Estimates from a network trained on simulations (not calculations):

Formula & Space group & Case & Method & Remark & Trap level Et − Ev (0/-1) [eV] \\
\hline
Ba2SrWO6 & C2/m, #12 & potassium atom occupying a barium lattice site & ML-r2SCAN with HSE06 band edges & further charges may be stable & 1.11 \\